The (110) surface plane of SnSiO4 in I41/amd, no. 141 was studied in ML-DFT-r2SCAN, where its surface formation energy equals 1.23 J/m^2.
the barium lanthanum niobium oxide Ba2LaNbO6 in P21/c, no. 14 (at 300 K) was studied in ML-DFT-r2SCAN, where its isotopically pure lattice thermal conductivity equals 1.33 W m⁻¹ K⁻¹.
Within ML-HSE06 + spin-orbit coupling, the AlSb0.0625As0.9375/Al0.75In0.25As interface on Al0.75Ga0.25As(001) (remark: this method failed a lab check) is found to have a VBM of AlAs0.9375Sb0.0625 relative to In0.25Al0.75As of -0.08 eV.
Within ML-r2SCAN+U, Fe2P5O15 in Pc, no. 7 (remark: without LO-TO splitting) is found to have a highest-frequency Γ mode without LO–TO splitting of 1326 cm-1.
Within ML-r2SCAN+U, the (0001) surface of RbInSiO4 in P31c is found to have an E_vac − E_VBM of 4.92 eV.
the erbium calcium oxide Er2Ca2O7 in Fd-3m, no. 227 was studied in ML-r2SCAN+U (remark: without LO-TO splitting), where its highest-frequency Γ mode without LO–TO splitting equals 840 cm-1.
Within ML-DFT-r2SCAN, amorphous SiO2-TiO2-Na2O-ZnO (33.5 mol% TiO2, 9.4 mol% ZnO and 4.7 mol% Na2O, balance SiO2) (remark: a learned potential made the glass) is found to have a static dielectric constant of 8.6.
PbTiO3/Ba0.5Sr0.5ZrO3 on PbHfO3(001) was studied in an ML model of a dielectric-dependent hybrid + spin-orbit coupling (remark: this method failed a lab check), where its VBM of PbTiO3 relative to Ba0.5Sr0.5ZrO3 equals 1.46 eV.